Estimates for ideal, clean interfaces

We ran ML-r²SCAN+rVV10 on Cmcm Sr3Sn2O7(100) covered by Cmcm YGe3(010) (remark: this method failed a lab check: work of separation) and found that its work per unit area to separate the interface into two free surfaces is 2.09 J/m2.